# Values estimated by a neural network for materials that may not exist (not simulated directly)

With ML-PBE0, we obtain for scandium replacing zirconium in zirconia (P21/c) (remark: further charges may be stable) a (1−/0) thermodynamic transition level above the valence band edge of 1.0 eV.
With ML-r2SCAN+rVV10, we obtain for amorphous (SiO2)0.611(Al2O3)0.25(Y2O3)0.139 (remark: a learned potential made the glass) a per-atom formation energy of -3.2 eV per atom.
Calculations on LiGa3P2Se2 (Fmm2) with ML-DFT (r2SCAN) yield an E_f of -0.7 eV per atom.
Calculations on the InAs0.4375P0.5625–MgS0.4375Se0.5625 heterointerface grown on InP(110) with ML-HSE06 + spin-orbit coupling (remark: this method failed a lab check) yield a conduction band lineup (MgS0.4375Se0.5625 measured from InAs0.4375P0.5625) of 0.9 eV.
With ML-r2SCAN+rVV10, we obtain for a neutral chromium-site vacancy in AgCrSnS3 (Cmcm) (Cr-rich) a formation energy of 4.2 eV.
With ML-r2SCAN+U, we obtain for HgV4S8 (R-3m) an E_f of -0.9 eV per atom.
With ML-r2SCAN+rVV10 on a learned potential's paths, we obtain for In migration by the vacancy mechanism in Bi3InTe6 (Cmc21) (charge: 1, path: the easiest) a migration barrier Em of 1.2 eV.
With ML-DFT (r2SCAN), we obtain for NiIr5 (Cmmm) (remark: without LO-TO splitting) a maximum zone-center phonon frequency (no LO-TO splitting) of 222 cm^-1.
Calculations on amorphous (SiO2)0.691(Bi2O3)0.212(TeO2)0.097 with ML-r2SCAN+rVV10 (remark: a learned potential made the glass) yield a per-atom formation energy of -2.3 eV per atom.
With ML-r2SCAN+rVV10 with HSE06 band edges, we obtain for the BiOCl monolayer/Fe(110) interface (remark: this method failed a lab check) an n-type SBH of -0.4 eV.
With ML-hybrid DFT (HSE06), we obtain for AlSi2Ge4P5 (P-6c2) a predicted E_gap of 0.8 eV.
With ML-DFT (r2SCAN), we obtain for a TiSi/ZnSe(001) Schottky junction an interfacial energy γ of 0.5 J m-2.